compound & space group & functional & low-frequency dielectric constant \\
\hline
Bi11 Ni1 S24 & Immm & ML-r²SCAN+U & 43.6 \\
Bi2 Na3 O5 Rb1 & Cmcm & ML-hybrid DFT (HSE06) & 8.8 \\
Ba1 N2 Zn2 & I4/mcm & ML-DFT (r2SCAN) & 26.8 \\
Ba4 O12 Ru3 Ti1 & R-3m & ML-r²SCAN and PBEsol+U & 38.3 \\
BaSi2Se5 & I-42d & ML-r²SCAN and r²SCAN+rVV10 & 9.6 \\
S6 Sr1 Te3 & Cmc2_1 & ML-r²SCAN and r²SCAN+rVV10 & 34.9 \\
Ca6 S5 Se1 & C2/m & ML-r²SCAN and r²SCAN+rVV10 & 10.7 \\
CaAgBiS3 & P-1 & ML-r²SCAN and HSE06 & 37.6 \\
Mg2TiCO6 & R3 & ML-DFT (r2SCAN) & 13.8 \\
Al2 Fe2 Lu1 O13 Se3 & Pm & ML-r²SCAN+U and HSE06 & 10.6 \\
Ba4 Ir1 Mg1 O8 & Cmmm & ML-r²SCAN and HSE06 & 17.2 \\
In2 Rb4 Te5 & P-1 & ML-r²SCAN and r²SCAN+rVV10 & 8.5 \\
Ga1 Pd2 Sb1 Ti2 & I-42d & ML-DFT (r2SCAN) & 26.6 \\
Be1 Ga1 P1 Te1 & Pmn2_1 & ML-r²SCAN+rVV10 & 10.2 \\
As4 Cs4 Ni1 P4 Pt3 & Imma & ML-DFT (r2SCAN) & 11.4 \\
In1 N7 P4 & Pmn2_1 & ML-DFT (r2SCAN) & 15.9 \\